Machine-learning estimates, not calculations

* trigonal gallium phosphate (0001) covered by cubic YZn (111): ML-estimated r2SCAN+rVV10 (remark: this method failed a lab check: work of separation) interface separation energy 3.61 J/m²
* cubic HoHg (100) covered by hexagonal osmium (10-11): ML-estimated r2SCAN+rVV10 interface separation energy 4.09 J/m²
* monoclinic Lu2WO6 (001) covered by tantalum nitride (10-11) [P-62m]: ML-estimated r2SCAN+rVV10 (remark: this method failed a lab check: work of separation) interface separation energy 2.46 J/m²
* trigonal strontium metaantimonate (11-20) covered by cubic PrCd (111): ML-estimated r2SCAN+rVV10 (remark: this method failed a lab check: work of separation) interface separation energy 3.45 J/m²
* tungsten disilicide (110) with an yttrium (0001) overlayer: ML-estimated r2SCAN+rVV10 (remark: this method has passed no lab check, and failed one on pairs that react) work of interfacial separation per unit area 3.27 J/m²
* hexagonal lanthanum (0001) covered by cubic LaMg (110): ML-estimated r2SCAN+rVV10 interface separation energy 1.69 J/m²
* Ti-terminated calcium titanate (010) with an antimony (0001) overlayer: ML-estimated r2SCAN+rVV10 (remark: this method failed a lab check: a work of adhesion's change between two substrates) work of interfacial separation per unit area 0.36 J/m²
* tetragonal Ag2BaGeS4 (100) covered by hexagonal lutetium (10-10): ML-estimated r2SCAN+rVV10 (remark: this method failed a lab check: work of separation) interface separation energy 2.73 J/m²